## SrLaRu<sub>2</sub>Ge<sub>2</sub> [P4mm, #99]
ML-r2SCAN meta-GGA results
Im ε<sub>inter</sub> at ħω = 0.5 eV: 13.6

## BaMn<sub>2</sub>SnS<sub>4</sub> [P-42<sub>1</sub>m, #113]
ML-r2SCAN meta-GGA results
electron effective mass along [001]: 1.24 mₑ

## CuMnRuO<sub>6</sub> [P-3m1, #164]
ML-r2SCAN+U results
total density of states (TDOS) at E<sub>F</sub>: 0.250 per eV per atom

## interface of Ga<sub>0.125</sub>Al<sub>0.875</sub>Sb with Cd<sub>0.375</sub>Mg<sub>0.625</sub>S<sub>0.125</sub>Se<sub>0.875</sub> grown on In<sub>0.9375</sub>Al<sub>0.0625</sub>As(001)
ML-HSE06+SOC results
estimated E<sub>g</sub>(Al<sub>0.875</sub>Ga<sub>0.125</sub>Sb): 1.40 eV

## V<sub>3</sub>YN [Pm-3m, #221]
ML-r2SCAN meta-GGA results
visible light transmission (VLT) through a 10 nm film: 21.4 %

## AgScSeS [P3m1], interstitial Se, in the growth that favours it most
ML-r2SCAN with HSE06 band edges results
remark: further charges may be stable
formation energy E<sub>f</sub> of the defect with charge -1 for a Fermi level at the top of the valence band: 3.63 eV

## Th<sub>3</sub>Mg<sub>2</sub>Au<sub>3</sub>Bi [P-3m1, #164]
ML-r2SCAN meta-GGA results
lowest plasmon energy: 12.4 eV

## Mg<sub>4</sub>FeZn [I422, #97]
ML-r2SCAN meta-GGA results
volume-normalized absorption cross section of a small nanosphere in water (400–700 nm): 12.0 μm²/μm³

## Sr<sub>8</sub>PdAu<sub>4</sub> [R-3m, #166]
ML-r2SCAN meta-GGA results
reflectivity at 550 nm: 66.5 %

## VCoMoRu [F-43m, #216]
ML-r2SCAN meta-GGA results
mean atomic volume: 13.4 Å3/atom

## La<sub>2</sub>O<sub>3</sub>–P<sub>2</sub>O<sub>5</sub>–CaO–ZrO<sub>2</sub> glass (38.5 mol% La<sub>2</sub>O<sub>3</sub>, 32.5 mol% P<sub>2</sub>O<sub>5</sub>, 15.4 mol% CaO, 13.7 mol% ZrO<sub>2</sub>)
ML-r2SCAN+rVV10 results
remark: a learned potential made the glass
average number of nearest neighbors per cation: 5.94

## La<sub>3</sub>AgSnSe<sub>7</sub> [P6<sub>3</sub>, #173], temperature: 300 K
ML-r2SCAN meta-GGA results
lattice part of the thermal conductivity along c: 1.43 W/m·K

## InYRu [P6<sub>3</sub>/mmc, #194]
ML-r2SCAN meta-GGA results
Im ε<sub>inter</sub> at ħω = 1.5 eV: 26.9

## Cs3PaS4 [Cmmm]
ML-r2SCAN+rVV10 results
VB1–VB2 splitting: 0.417 eV

## Cs<sub>4</sub>ZrPaI<sub>6</sub>Br<sub>6</sub> [I4mm, #107]
ML-r2SCAN+rVV10 shifted to the HSE06 gap results
real part of the refractive index at 589 nm with the electric field perpendicular to c: 1.89

## Y2ScPt9 [Cm]
ML-r2SCAN meta-GGA results
imaginary part of the dielectric function at 633 nm: 25.6